Calculated results with some random noise added

compound & case & method & transition level above valence band (+2/+1) [eV] \\
\hline
2H-AlN & pair made of substitutional zirconium on the aluminum site and substitutional zirconium on the aluminum site & approximate HSE06 hybrid DFT & 3.48 \\